Predictions of a model fitted to DFT for materials that may not exist (not calculations):

ML-DFT-r2SCAN run on Li5Si2C2N (P4/nmm) finished: avg. Im ε_inter for λ from 800 to 2500 nm = 6.0